Estimated by a model fitted to DFT

We ran estimated HSE06 on Re_In–Ge_Zn in InGaZnO4 in P2/m (alloy in an ordered configuration) (remark: shallow levels aren't counted) and found that its E_CBM - E(3+/2+) is 0.68 eV.